Estimates, from a fitted model

Each compound, then its ML-estimated band gap [electron volts]
Al₃SmS₆ 2.73
Zn₀.₉₂Y₀.₀₈O 3.22
BaH₃LiPd 2.15
ScLaBa₃S₆ 2.63
Cs2LiTaSe4 2.64
Sm₉.₉₆Pr₀.₀₄S₁₉ 2.01
MoCu₂Sm₂P₂O₅ 0.97
SiNF 6.93